Estimates, from a fitted model

Columns: ML-estimated highest phonon frequency [wavenumbers]; ML-estimated Debye temperature [K]; ML-estimated volume per atom [Å³]
Pr<sub>2</sub>Se<sub>1.25</sub>Te<sub>1.75</sub> 177 212 30
NbO<sub>9</sub>RbTi<sub>3</sub> 939 450 13.8
TiNF 750 591 11.1
CoCSB 1273 605 10.3
TeS<sub>3</sub>Pt<sub>3</sub>Cl 396 201 21
Pb2CuB1.2Tb0.8O6 [P2_1/c] 1284 293 13.4
LuO<sub>2</sub> 799 401 12.1
Ru<sub>4</sub>Bi<sub>12</sub>Ce 197 171 26
PtGd<sub>2</sub>SrO<sub>5</sub> 679 346 13.8
B<sub>2</sub>PbO<sub>4</sub> 1434 367 11.6
Nb<sub>2</sub>Ba<sub>2</sub>O<sub>7</sub> 857 372 14.5
Mn<sub>4</sub>Ta<sub>2</sub>S<sub>9</sub> 397 279 19.4
MoO<sub>2</sub>H<sub>2</sub> 2623 454 8.6
CuSbAs<sub>2</sub>Se<sub>6</sub> 269 179 25
MgNd<sub>2</sub>Si<sub>2</sub> 330 358 23
Pt<sub>4</sub>Sm<sub>3</sub>Si<sub>4</sub> [Immm, #71] 369 281 18.3